Machine-learning estimates, not calculations

- CsCl-type TbMg (111)/α-Ti$_{3}$AlC$_{2}$ (0001) junction: surrogate r2SCAN+rVV10 work of separation W$_{sep}$ 3.02 J/m2
- P6/mmm TaB2(10-11) on Pm-3m VTc(100): surrogate r2SCAN+rVV10 work of separation W$_{sep}$ 4.96 J/m2
- CsCl-type PrMg (110)/trigonal Ag$_{2}$F (10-10) junction: surrogate r2SCAN+rVV10 work of separation W$_{sep}$ 3.14 J/m2
- cubic Co$_{2}$MnSi (211)/α-Al (100) junction: surrogate r2SCAN+rVV10 work of separation W$_{sep}$ 3.47 J/m2
- FeB-type ZrGe (010)/tetragonal BaMoO$_{4}$ (101) junction: surrogate r2SCAN+rVV10 (remark: this method failed a lab check: work of separation) work of separation W$_{sep}$ 1.08 J/m2
- orthorhombic Ti$_{3}$B$_{4}$ (001)/face-centered cubic Au (111) junction: surrogate r2SCAN+rVV10 work of separation W$_{sep}$ 3.2 J/m2
- tetragonal Ba$_{2}$ZnN$_{2}$ (101)/tetragonal BaTe$_{2}$ (112) junction: surrogate r2SCAN+rVV10 work of separation W$_{sep}$ 0.9 J/m2
- rhombohedral GeSb$_{2}$Te$_{4}$ (0001)/trigonal Se (10-10) junction: surrogate r2SCAN+rVV10 work of separation W$_{sep}$ 0.23 J/m2
- tetragonal TiGa$_{3}$ (001)/orthorhombic CuSe$_{2}$ (010) junction: surrogate r2SCAN+rVV10 work of separation W$_{sep}$ 2.3 J/m2
- monoclinic Ag$_{2}$ZnSiO$_{4}$ (010)/rhombohedral GeTe (11-20) junction: surrogate r2SCAN+rVV10 work of separation W$_{sep}$ 0.97 J/m2
- D8m W$_{5}$Si$_{3}$ (100)/FeSi-type PdGa (100) junction: surrogate r2SCAN+rVV10 work of separation W$_{sep}$ 2.76 J/m2
- rhombohedral Pd$_{20}$Te$_{7}$ (01-12)/cubic Si (100) junction: surrogate r2SCAN+rVV10 (remark: this method failed a lab check: work of separation) work of separation W$_{sep}$ 2.53 J/m2